All results below come from a machine-learned surrogate that estimates what the named method would give; none is a calculation or measurement. Some random noise has been added.

The ML-predicted HSE06 value of the pairing energy (isolated neutral defects minus neutral pair, positive if bound) for the nearest-neighbour configuration of an interstitial Ti atom and the Ni interstitial in Ge is 0.9 eV.
Property: best-site segregation energy (interface minus semiconductor interior); system: As on a host lattice site at the interface that Si(001) forms with RuO2 (rutile type) (remark: an idealized interface); ML-predicted r2SCAN value: -0.94 eV.
The value we adopt for the ML-predicted HSE06 binding energy of Ag on the Si sublattice and Se at a site normally held by N side by side in β-Si3N4 (remark: all defects neutral) is 6.3 eV.
Next is a single B atom replacing Sn and an interstitial Co atom in adjacent positions in the SnO lattice, where ML-predicted HSE06 puts the neutral-pair binding energy (positive when the pair is more stable than its separate neutral parts) at about 0.0 eV.
The ML-predicted r2SCAN+rVV10 result for the work of separation of TiN(001) on ζ-Fe2N-type Mo2C(111) with 1.2e15 atoms/cm² of Si where the two meet (remark: this method has passed no lab check, and failed one on pairs that react) is 1.09 J/m².
Applied to the Mn-on-Si substitution directly beside an interstitial B atom in SiGe, ordered as zinc blende (the real alloy is random), ML-predicted HSE06 gives the neutral-pair binding energy (positive when the pair is more stable than its separate neutral parts) as 3.58 eV.
If ML-predicted HSE06 is used for a vacancy whose nearest neighbours include two Zn and one In in silicon (remark: all defects neutral), the resulting total binding energy is about 5.4 eV.
At the ML-predicted HSE06 level, the neutral-pair binding energy (positive when the pair is more stable than its separate neutral parts) for a pair of adjacent defects in ZrO2 (P21/c) comprising the V_Zr defect and substitutional Fe on the Zr site is 1.0 eV.
The ML-predicted HSE06 result for the binding energy (neutral pair relative to its separate neutral parts, positive if bound) of an extra vanadium atom on the monolayer and Li occupying one W site on neighbouring sites in monolayer WSe2 is about 3.42 eV.
According to ML-predicted r2SCAN+rVV10, the relaxed work of separation (cost per unit area of detaching the film, with the impurity on the more favourable face) for the Hf(0001)/baddeleyite-type HfO2(111) stack with O at a coverage of 0.56 ML between the layers (remark: this method failed a lab check: a work of adhesion's change between two substrates) equals 1.5 J/m2.
For the H-on-O substitution directly beside a single Cu interstitial in Si2N2O, ML-predicted HSE06 gives the pair binding energy (neutral charge states, negative if unbound) as 2.7 eV.
In this work, the segregation energy (energy change on moving the dopant from inside the semiconductor to its most stable interface site) for Ge on a host lattice site at the interface between Mo and Si(111) (remark: an idealized interface) at the ML-predicted r2SCAN level is about 0.06 eV.
